Surrogate-model predictions

LaCu2(10-11) (P6/mmm) covered by YCu5(10-10) (P6/mmm) by surrogate r2SCAN+rVV10 => W_sep 2.39 J/m²
Sr3SiO(100) (Pnma) covered by holmium nitride (100) (Fm-3m) by surrogate r2SCAN+rVV10 => W_sep 0.83 J/m²
sodium lutetium sulfide (10-14) (R-3m) covered by copper(110) (Fm-3m) by surrogate r2SCAN+rVV10 (remark: this method failed a lab check: work of separation) => W_sep 1.13 J/m²
bismuth oxyselenide (103) (I4/mmm) covered by tantalum(100) (Im-3m) by surrogate r2SCAN+rVV10 (remark: this method failed a lab check: work of separation) => W_sep 3.24 J/m²
SrTl(111) (Pm-3m) covered by niobium digermanide (0001) (P6_222) by surrogate r2SCAN+rVV10 => W_sep 1.77 J/m²
hafnium oxide (110) (Pca2_1) covered by FeNi3(100) (Pm-3m) by surrogate r2SCAN+rVV10 (remark: this method failed a lab check: work of separation) => W_sep 2.15 J/m²
Nb3B4(001) (Immm) covered by diplatinum silicide (101) (I4/mmm) by surrogate r2SCAN+rVV10 => W_sep 4.08 J/m²
Si2CN4(100) (Aea2) covered by niobium disilicide (0001) (P6_222) by surrogate r2SCAN+rVV10 (remark: this method failed a lab check: work of separation) => W_sep 1.74 J/m²
Im-3m Li(110) on I4/mcm Cr5B3(101) by surrogate r2SCAN+rVV10 => W_sep 2.67 J/m²
aluminum(001) on top of tin dioxide (110) by surrogate r2SCAN+rVV10 (remark: this method failed a lab check: a work of adhesion's change between two substrates) => W_sep 2.02 J/m²
Fm-3m Cu(110) on R-3m NaScO2(0001) by surrogate r2SCAN+rVV10 (remark: this method failed a lab check: work of separation) => W_sep 0.59 J/m²
Fd-3m PrPt2(100) on Im-3m Li(100) by surrogate r2SCAN+rVV10 => W_sep 2.28 J/m²
zinc monoarsenide (001) (Pbca) covered by tantalum(V) nitride (001) (Cmcm) by surrogate r2SCAN+rVV10 => W_sep 1.33 J/m²
LaCuO3(11-20) (R-3c) covered by scandium monogermanide (111) (Cmcm) by surrogate r2SCAN+rVV10 => W_sep 3.21 J/m²
niobium nitride (10-12) (P-6m2) covered by lead(110) (Fm-3m) by surrogate r2SCAN+rVV10 => W_sep 2.37 J/m²
Cu2SiS3(010) (Cc) covered by lutetium titanate (110) (Fd-3m) by surrogate r2SCAN+rVV10 => W_sep 1.1 J/m²